Neural-network predictions for known or invented materials.

Mn-Pd compound MnPd$_3$ [P6$_3$/mmc, no. 194]; ML-r²SCAN; saturation magnetisation μ_0M_s: 0.82 T
O$_7$Se$_2$Sm$_2$ [I4$_1$/a, no. 88]; ML-r²SCAN+U; hole effective mass along the c axis: 4 m0
F$_{12}$Ge$_5$ [P2$_1$/c, no. 14]; ML-r²SCAN+rVV10 shifted to the HSE06 gap; Δn(589 nm): 0.03
Bi$_4$MnOSe$_6$ [P6$_3$mc, no. 186]; ML-r²SCAN and HSE06; max. longitudinal piezo coefficient d: 15 pC/N